Estimated by a model fitted to DFT

* cubic CsAu(100) deposited on monoclinic Al<sub>2</sub>O<sub>3</sub>(100): ML-estimated r²SCAN+rVV10 work of separation W<sub>sep</sub> 0.35 J/m²
* L12 HfIr<sub>3</sub>(110) deposited on cubic Li<sub>3</sub>Sb(110): ML-estimated r²SCAN+rVV10 (remark: this method failed a lab check: work of separation) work of separation W<sub>sep</sub> 2.66 J/m²
* cubic TiN(100) deposited on B1 NaI(100): ML-estimated r²SCAN+rVV10 (remark: this method failed a lab check: work of separation) work of separation W<sub>sep</sub> 0.34 J/m²
* orthorhombic YGe<sub>3</sub>(001) deposited on hexagonal Ti<sub>2</sub>AlC(0001): ML-estimated r²SCAN+rVV10 work of separation W<sub>sep</sub> 3.51 J/m²
* P6/mmm AlB2(0001) on I4/mmm Pt2Si(101): ML-estimated r²SCAN+rVV10 work of separation W<sub>sep</sub> 3.4 J/m²
* tetragonal Co<sub>2</sub>B(211) deposited on trigonal SiO<sub>2</sub>(10-10): ML-estimated r²SCAN+rVV10 (remark: this method failed a lab check: work of separation) work of separation W<sub>sep</sub> 2.46 J/m²
* B2 HoRh(100) deposited on tetragonal Ti<sub>4</sub>O<sub>5</sub>(001): ML-estimated r²SCAN+rVV10 work of separation W<sub>sep</sub> 2.96 J/m²
* cubic BaO(100) deposited on ilmenite-type CaSnO<sub>3</sub>(10-14): ML-estimated r²SCAN+rVV10 work of separation W<sub>sep</sub> 0.75 J/m²
* Al(001)/SiC(110) (zinc blende type): ML-estimated r²SCAN+rVV10 (remark: this method failed its lab check) work of separation W<sub>sep</sub> 2.58 J/m²
* P4mm BaTiO3(100) on Fdd2 Au2O3(110): ML-estimated r²SCAN+rVV10 work of separation W<sub>sep</sub> 2.12 J/m²
* Pm-3m TmIn3(100) on Fm-3m Co2MnAl(100): ML-estimated r²SCAN+rVV10 work of separation W<sub>sep</sub> 3.12 J/m²
* hexagonal WC(10-11) deposited on monoclinic HfSe<sub>3</sub>(001): ML-estimated r²SCAN+rVV10 (remark: this method failed a lab check: work of separation) work of separation W<sub>sep</sub> 2.2 J/m²